A fitted model's guesses for real and hypothetical materials (not first-principles results).

| compound | method | remark | tensile modulus [GPa] |
|---|---|---|---|
| melt-quenched amorphous Ge-Pb-P-O (cation ratio Ge:Pb:P = 37:35:28) | ML-r2SCAN+rVV10 | a learned potential made the glass | 40.2 |
| melt-quenched amorphous Si₃₂.₁Al₂.₈O₅₈.₆N₆.₅ | ML-r2SCAN+rVV10 | a learned potential made the glass | 86 |
| melt-quenched amorphous Si-Mg-Al-O (cation ratio Si:Mg:Al = 68:22:10) | ML-r2SCAN+rVV10 | a learned potential made the glass | 79 |
| amorphous Zr45Bi29Ta26 oxide | ML-r2SCAN+rVV10 | a learned potential made the glass | 93 |
| melt-quenched amorphous germanium-phosphorus-selenium-sulfur (39 at.% Ge, 17 at.% P, 12 at.% Se and 32 at.% S) | ML-r2SCAN+rVV10 | a learned potential made the glass | 32.9 |
| amorphous iron-yttrium-cobalt (81 at.% Fe, 10 at.% Y and 9 at.% Co) | ML-r²SCAN | a learned potential made the glass; the modulus is about 15% above a fully relaxed glass's | 117 |
| amorphous Zr35La28Ni28B9 | ML-r²SCAN | a learned potential made the glass; the modulus is about 15% above a fully relaxed glass's | 48.7 |
| melt-quenched amorphous Si₂₃.₉Y₁₅.₃O₄₁.₄N₁₉.₅ | ML-r2SCAN+rVV10 | a learned potential made the glass | 118 |
| melt-quenched amorphous ITZO (In:Zn:Sn = 54:37:9) | ML-r2SCAN+rVV10 | a learned potential made the glass | 106 |
| melt-quenched amorphous Sn-W-Zn-O (cation ratio Sn:W:Zn = 46:28:26) | ML-r2SCAN+rVV10 | a learned potential made the glass | 87 |
| melt-quenched amorphous Si₀.₆₆₇B₀.₀₉₇N₀.₂₃₇:H (7 at.% H, mass density 2.503 g cm⁻³) | ML-r2SCAN+rVV10 | a learned potential made the glass | 140 |
| melt-quenched amorphous Zr-Hf-W-O (cation ratio Zr:Hf:W = 56:27:17) | ML-r2SCAN+rVV10 | a learned potential made the glass | 114 |